Machine-learning estimates, not calculations

Q: What does ML-r²SCAN+rVV10 give for a film of RuAl(110) (Pm$\bar{3}$m) on YOF(0001) (R$\bar{3}$m) (remark: this method failed a lab check: work of separation)?
A: The work of separation W$_{sep}$ is 0.5 J m-2.

Q: What does ML-r²SCAN+rVV10 give for R-3m CaCN2(01-12) on F-43m AlSb(110)?
A: The work of separation W$_{sep}$ is 0.54 J m-2.

Q: What does ML-r²SCAN+rVV10 give for a film of Mo$_2$GaC(0001) (P6$_3$/mmc) on YSi$_2$(001) (I4$_1$/amd)?
A: The work of separation W$_{sep}$ is 4.27 J m-2.

Task: estimate the ML-r²SCAN+rVV10 result for a film of V$_3$Ge(100) (Pm$\bar{3}$n) on BaMoO$_3$(100) (Pm$\bar{3}$m).
Answer: work of separation W$_{sep}$ 3.22 J m-2

Q: What does ML-r²SCAN+rVV10 give for a film of SrPd$_2$(111) (Fd$\bar{3}$m) on SiC$_2$N$_4$(111) (Pn$\bar{3}$m) (remark: this method failed a lab check: work of separation)?
A: The work of separation W$_{sep}$ is 1.54 J m-2.

Task: estimate the ML-r²SCAN+rVV10 result for a film of NbSe$_2$(0001) (P6$_3$/mmc) on Ba$_4$Ta$_2$O$_9$(0001) (P6$_3$/m) (remark: this method failed a lab check: work of separation).
Answer: work of separation W$_{sep}$ 0.41 J m-2

Q: What does ML-r²SCAN+rVV10 give for a film of YbHg(110) (Pm$\bar{3}$m) on AlF$_3$(01$\bar{1}$2) (R$\bar{3}$c) (remark: this method failed a lab check: work of separation)?
A: The work of separation W$_{sep}$ is 1.15 J m-2.

Q: What does ML-r²SCAN+rVV10 give for a film of Ta$_5$N$_6$(0001) (P6$_3$/mcm) on Nb$_5$N$_6$(0001) (P6$_3$/mcm)?
A: The work of separation W$_{sep}$ is 5.48 J m-2.

Q: What does ML-r²SCAN+rVV10 give for R-3m AgScO2(0001) on Pbam Ca2SnO4(010)?
A: The work of separation W$_{sep}$ is 2.07 J m-2.

Task: estimate the ML-r²SCAN+rVV10 result for a film of NbIr$_3$(111) (Pm$\bar{3}$m) on LaPt$_2$(111) (Fd$\bar{3}$m).
Answer: work of separation W$_{sep}$ 3.78 J m-2

Task: estimate the ML-r²SCAN+rVV10 result for a film of RuSi(110) (P2$_1$3) on CaF$_2$(110) (Fm$\bar{3}$m).
Answer: work of separation W$_{sep}$ 0.57 J m-2

Q: What does ML-r²SCAN+rVV10 give for Pm-3m CsPbF3(110) on Pnma P2O5(100)?
A: The work of separation W$_{sep}$ is 0.48 J m-2.

Q: What does ML-r²SCAN+rVV10 give for a film of TaSb$_2$(001) (C2/m) on AlInN$_2$(110) (Pmc2$_1$) [wurtzite (10-10)] (remark: this method failed a lab check: work of separation)?
A: The work of separation W$_{sep}$ is 2.29 J m-2.

Q: What does ML-r²SCAN+rVV10 give for a film of Pt$_2$Ge(10$\bar{1}$0) (P$\bar{6}$2m) on Nb$_2$O$_5$(001) (C2/c) (remark: this method failed a lab check: work of separation)?
A: The work of separation W$_{sep}$ is 0.74 J m-2.

Task: estimate the ML-r²SCAN+rVV10 result for a film of Pd(100) (Fm$\bar{3}$m) on Ni$_2$Ge(100) (Pnma).
Answer: work of separation W$_{sep}$ 3.42 J m-2

Q: What does ML-r²SCAN+rVV10 give for a film of CuAu$_3$(111) (Pm$\bar{3}$m) on Pd$_2$Ge(11$\bar{2}$1) (P$\bar{6}$2m)?
A: The work of separation W$_{sep}$ is 2.39 J m-2.

Task: estimate the ML-r²SCAN+rVV10 result for a film of MnPt(101) (P4/mmm) on AgInTe$_2$(001) (I$\bar{4}$2d) (remark: this method failed a lab check: work of separation).
Answer: work of separation W$_{sep}$ 1.43 J m-2

Task: estimate the ML-r²SCAN+rVV10 result for a film of Ta$_2$B(001) (I4/mcm) on NbP(101) (I4$_1$md).
Answer: work of separation W$_{sep}$ 4.36 J m-2

Task: estimate the ML-r²SCAN+rVV10 result for P6/mmm LaGa2(0001) on P-3m1 Ge2As2Te5(0001) (remark: this method failed a lab check: work of separation).
Answer: work of separation W$_{sep}$ 2.22 J m-2

Q: What does ML-r²SCAN+rVV10 give for Au(001)/zinc blende-type SiC(110) (remark: this method failed its lab check)?
A: The work of separation W$_{sep}$ is 2.39 J m-2.

Q: What does ML-r²SCAN+rVV10 give for Pnma TiSi(110) on Fd-3m MgCu2(100)?
A: The work of separation W$_{sep}$ is 2.58 J m-2.

Q: What does ML-r²SCAN+rVV10 give for a film of TmAu(100) (Pm$\bar{3}$m) on Ni$_3$Si(111) (Pm$\bar{3}$m)?
A: The work of separation W$_{sep}$ is 3.49 J m-2.

Q: What does ML-r²SCAN+rVV10 give for a film of Te(10$\bar{1}$0) (P3$_1$21) on Cu$_2$HgSiTe$_4$(110) (I$\bar{4}$2m)?
A: The work of separation W$_{sep}$ is 0.4 J m-2.

Task: estimate the ML-r²SCAN+rVV10 result for a film of Ca$_2$Pt$_3$O$_8$(0001) (R$\bar{3}$m) on RbLaO$_2$(0001) (R$\bar{3}$m).
Answer: work of separation W$_{sep}$ 0.95 J m-2

Q: What does ML-r²SCAN+rVV10 give for a film of AlSb(110) (F$\bar{4}$3m) on ScAlO$_3$(100) (Pnma)?
A: The work of separation W$_{sep}$ is 0.91 J m-2.

Task: estimate the ML-r²SCAN+rVV10 result for a film of SrRuO$_3$(010) (Pnma) on GaAs(100) (F$\bar{4}$3m) (remark: this method failed a lab check: work of separation).
Answer: work of separation W$_{sep}$ 2.03 J m-2

Q: What does ML-r²SCAN+rVV10 give for a film of BeO$_2$H$_2$(001) (P2$_1$2$_1$2$_1$) on BaTiF$_6$(11$\bar{2}$0) (R$\bar{3}$m)?
A: The work of separation W$_{sep}$ is 0.54 J m-2.

Q: What does ML-r²SCAN+rVV10 give for Pt3Sn(111) on CoSi2(111) (fluorite structure) (remark: this method has passed no lab check, and failed one on pairs that react)?
A: The work of separation W$_{sep}$ is 3.25 J m-2.

Q: What does ML-r²SCAN+rVV10 give for a film of Ni$_2$Si(001) (Pnma) on CoSi$_2$(111) (Fm$\bar{3}$m)?
A: The work of separation W$_{sep}$ is 3.17 J m-2.

Task: estimate the ML-r²SCAN+rVV10 result for P63/mmc Ti2InN(0001) on P63mc CdBr2(0001) [4H polytype] (remark: this method failed a lab check: work of separation).
Answer: work of separation W$_{sep}$ 1.79 J m-2

Task: estimate the ML-r²SCAN+rVV10 result for a film of Ba$_3$P$_4$(010) (Fdd2) on K$_2$S$_3$(110) (Cmc2$_1$).
Answer: work of separation W$_{sep}$ 0.62 J m-2

Task: estimate the ML-r²SCAN+rVV10 result for a film of HfB$_{12}$(110) (Fm$\bar{3}$m) on Bi$_4$Ge$_3$O$_{12}$(110) (I$\bar{4}$3d) (remark: this method failed a lab check: work of separation).
Answer: work of separation W$_{sep}$ 2.09 J m-2